A machine-learned model estimated all of the following values to approximate the stated functional; they are not calculations or measurements. Some random noise has been added.

The segregation energy per dopant atom that surrogate r2SCAN assigns to ZrC (rock salt) on Si(111) with a single Na interstitial at the interface (remark: an idealized interface) is about -0.2 eV.
Density functional theory with surrogate r2SCAN puts the segregation energy per dopant atom for F at an interstitial site at the boundary between Si(111) and a film of Ca2N (relaxed from COD 2200084) (remark: an idealized interface) at -4.4 eV.
As for the Hf_i defect at the interface between ScPt and Si(111) (remark: an idealized interface), the interfacial segregation energy (energy at the preferred interface site, taking the semiconductor interior as zero) with surrogate r2SCAN comes out at -2.07 eV.
In surrogate r2SCAN, the segregation energy (minimum dopant energy over interface sites minus its energy within the semiconductor) associated with a single Nb interstitial at the junction of IrSi (MnP type) and Si(110) (remark: an idealized interface) is -1.5 eV.
Next is Mg on the Si sublattice located at the Si(001)/YIn3 (relaxed from COD 1539399) boundary (remark: an idealized interface), where surrogate r2SCAN puts the best-site segregation energy (interface minus semiconductor interior) at -2.4 eV.
Surrogate r2SCAN predicts the segregation energy (negative when the best interface site is more stable than a site inside the semiconductor) for substitutional Sb sitting between the Pt film and the SiGe(110) surface (remark: an idealized interface) to be -1.3 eV.
The surrogate r2SCAN value of the bulk-to-interface transfer energy (dopant energy at the best interface site minus that in the semiconductor) for an extra Zr atom between lattice sites at the interface between Sr5Ge3 and Si(110) (remark: an idealized interface) is -2.32 eV.
We report the surrogate r2SCAN segregation energy (minimum dopant energy over interface sites minus its energy within the semiconductor) for TiSi2 on Ge(111) with Si on the Ge sublattice at the interface (remark: an idealized interface) as 0.1 eV.
Within surrogate r2SCAN, the best-site segregation energy (interface minus semiconductor interior) for an extra Mo atom between lattice sites at an interface site in the IrO2/Si(111) stack (remark: an idealized interface) comes to about -2.47 eV.
Our surrogate r2SCAN estimate of the dopant segregation energy (positive if the dopant prefers the semiconductor interior to every interface site) for the Li_i defect at an interface site in the Hf5Ge3/Si(001) stack (remark: an idealized interface) is -0.4 eV.
What does surrogate r2SCAN give for the interface segregation energy (lowest-energy interface site minus semiconductor bulk site) of the Sb_Si substitutional defect at the plane of contact between NbGe2 and Si(111) (remark: an idealized interface)? -1.48 eV.
If surrogate r2SCAN is used for an extra F atom between lattice sites at the interface of Si(001) with an overlayer of V3Ge (remark: an idealized interface), the resulting energy of segregation (dopant at the optimal interface site minus dopant in the semiconductor) is -1.2 eV.
